Learned estimates of DFT results for real and hypothetical materials.

We ran ML-r2SCANh on BiGaO3 (Cmc21) and found that its ε_∞ is 4.9. When Mg3N2 (C2/m) is calculated with ML-r²SCAN, the ε_∞ is 4.9. When lithium tantalum nitride (LiTaN2) (R-3m) is calculated with ML-r²SCAN, the clamped-ion permittivity ε_∞ computed with the r2SCAN functional is 9. When MoO2(OH)2 (Cmce) is calculated with ML-r2SCAN and r2SCAN+rVV10, the ε_∞ is 3.6. When boron monophosphide (P-4b2) is calculated with ML-B3LYP, the ε_∞ is 8. We ran ML-r²SCAN on TlGa4P4N (R3m) and found that its clamped-ion permittivity ε_∞ computed with the r2SCAN functional is 10. We ran ML-r²SCAN on Cu2CdSnTe2S2 (C2) and found that its clamped-ion permittivity ε_∞ computed with the r2SCAN functional is 12. We ran ML-HSE on C10H11BrClNO3 (P-1) and found that its ε_∞ is 2.8. We ran ML-r²SCAN on caesium hexafluoroaluminate (R-3) and found that its clamped-ion permittivity ε_∞ computed with the r2SCAN functional is 2.2. We ran ML-r²SCAN on VSe2I2 (C2/m) and found that its clamped-ion permittivity ε_∞ computed with the r2SCAN functional is 6.8. When Al5P3Se3 (Pmm2) is calculated with ML-HSE, the ε_∞ is 6.3. We ran ML-HSE on Li3C2I (R3m) and found that its ε_∞ is 3.6. When (HXe)(CN) (R3m) is calculated with ML-r²SCAN, the ε_∞ is 3.0. When Rb2KCoF6 (C2/m) is calculated with ML-HSE, the ε_∞ is 2.1. We ran ML-HSE on magnesium aluminum tantalum oxide (MgAlTaO5) (C2/c) and found that its ε_∞ is 3.4. We ran ML-HSE on AlNbMoO7 (P1) and found that its ε_∞ is 4.1. When copper magnesium titanium sulfide (Cu2MgTiS4) (Pmn21) is calculated with ML-r2SCANh, the ε_∞ is 7.3. When lanthanum titanium oxide (La4Ti3O12) (Aea2) is calculated with ML-HSE06, on the structure from r2SCAN+rVV10, the high-frequency dielectric constant (HSE06) is 4.8. We ran ML-r²SCAN on Ba2CaSeO6 (Fm-3m) and found that its ε_∞ is 3.8. We ran ML-r²SCAN on CaBe(CO3)2 (C2221) and found that its clamped-ion permittivity ε_∞ computed with the r2SCAN functional is 2.6. We ran ML-HSE on PdTiTeO6 (P312) and found that its ε_∞ is 4.9. When Mn2GeSe4 (Pnma) is calculated with ML-HSE, the ε_∞ is 7.3. We ran ML-r2SCANh on beryllium molybdenum oxide (Be15MoO16) (Cm) and found that its ε_∞ is 3.3. We ran ML-HSE on Li3NbO(HF2)F5 (C2/c) and found that its ε_∞ is 2.1. When Be8BPO6N4 (P21) is calculated with ML-HSE, the ε_∞ is 3.4. When Sr5Nb4As6Ir10 (P1) is calculated with ML-HSE, the ε_∞ is 16. When Cu2Si2O5 (Aea2) is calculated with ML-HSE, the ε_∞ is 2.8. When AgCd2InSe4 (I-42m) is calculated with ML-r²SCAN, the clamped-ion permittivity ε_∞ computed with the r2SCAN functional is 7.4. When Co4B6O13 (I-43m) is calculated with ML-HSE, the ε_∞ is 3.2. We ran ML-HSE06, on the structure from r2SCAN+rVV10 on sodium scandium selenide (NaScSe2) (I-42d) and found that its high-frequency dielectric constant (HSE06) is 4.1. We ran ML-HSE on Y2Cd(OH)8 (P21/c) and found that its ε_∞ is 3.0. When promethium zinc sulfide (Pm2ZnS4) (Pnma) is calculated with ML-HSE, the ε_∞ is 5.2.